# Values estimated by a neural network for real and hypothetical materials (not simulated directly)

compound	space group	system	functional	remark	result
AuSn(10-10)/BeTe(110) Schottky contact	-	-	ML-r2SCAN+rVV10 with HSE06 band edges	this method failed a lab check	n-SBH 1.58 eV
a-Zr₀.₆₆As₀.₀₆Se₀.₁₂S₀.₁₆	-	-	ML-r2SCAN+rVV10	a learned potential made the glass	density 6.23 g cm⁻³
WRuB₄	Pmma	-	ML-r2SCAN	-	unscreened plasma frequency 4.07 eV
Hf₉Ni₁₁	P4/mmm	(001) face	ML-r2SCAN	-	γ_surf 2.14 J/m2